Estimates, from a fitted model

Columns: ML-estimated characteristic Debye temperature [K]; ML-estimated bulk modulus [GPa]
MgCl (F-43m, No. 216) | 330 33
Zr0.98Hf0.02O2 | 580 180
In2Fe | 260 80
Sr3Sb2S7 | 240 36
K0.85Cu0.15EuS2 | 230 45
Mo0.11Ta0.89 | 270 200
Fe2GaCoO6 | 560 210
Mg0.5Cu0.5Te2O5 | 310 52